Estimates for ideal, clean interfaces

hexagonal LiPd(0001) deposited on trigonal SiO<sub>2</sub>(10-11) by ML-r²SCAN+rVV10 (remark: this method failed a lab check: work of separation) -> work of separation per unit area 3.19 J/m2
F-43m SiC(110) on Pm-3m Sr3BiN(110) by ML-r²SCAN+rVV10 -> work of separation per unit area 1.51 J/m2
Nb<sub>2</sub>O<sub>5</sub>(110)/Pt<sub>3</sub>Sn(111) interface by ML-r²SCAN+rVV10 (remark: this method failed a lab check: a work of adhesion's change between two substrates) -> interface separation energy 0.95 J/m2
cubic LaTe(100) deposited on orthorhombic Cu<sub>2</sub>CdGeS<sub>4</sub>(010) by ML-r²SCAN+rVV10 (remark: this method failed a lab check: work of separation) -> work of separation per unit area 1.03 J/m2
orthorhombic YGe(010) deposited on trigonal Ni<sub>2</sub>In<sub>3</sub>(01-11) by ML-r²SCAN+rVV10 -> work of separation per unit area 1.82 J/m2
GaN(10−10)/Ti(0001) interface by ML-r²SCAN+rVV10 (remark: this method failed its lab check) -> interface separation energy 3.37 J/m2
C15 LuIr<sub>2</sub>(110) deposited on tetragonal ZrS(001) by ML-r²SCAN+rVV10 -> work of separation per unit area 2.56 J/m2
Cmcm YSi(111) on Fm-3m TiC(100) by ML-r²SCAN+rVV10 -> work of separation per unit area 1.84 J/m2
hexagonal V<sub>2</sub>AlC(0001) deposited on C15 MgCu<sub>2</sub>(111) by ML-r²SCAN+rVV10 -> work of separation per unit area 4.46 J/m2
Pm-3m PdCu3(100) on P21212 Pd7Se4(100) by ML-r²SCAN+rVV10 -> work of separation per unit area 2.82 J/m2
tetragonal Fe<sub>2</sub>B(001) deposited on β-W(100) by ML-r²SCAN+rVV10 -> work of separation per unit area 6.15 J/m2
tetragonal TiAl<sub>3</sub>(112) deposited on cubic SrTe(100) by ML-r²SCAN+rVV10 (remark: this method failed a lab check: work of separation) -> work of separation per unit area 0.7 J/m2
tetragonal MnIr(101) deposited on trigonal CaMg<sub>2</sub>Sb<sub>2</sub>(0001) by ML-r²SCAN+rVV10 (remark: this method failed a lab check: work of separation) -> work of separation per unit area 1.81 J/m2
hexagonal Co(10-11) deposited on tetragonal AlInAs<sub>2</sub>(001) [zincblende (100)] by ML-r²SCAN+rVV10 (remark: this method failed a lab check: work of separation) -> work of separation per unit area 1.75 J/m2
orthorhombic YSi(001) deposited on cubic Ge(110) by ML-r²SCAN+rVV10 (remark: this method failed a lab check: work of separation) -> work of separation per unit area 1.73 J/m2
R-3m Bi2Se3(0001) on C2221 Y3TaO7(110) by ML-r²SCAN+rVV10 -> work of separation per unit area 0.47 J/m2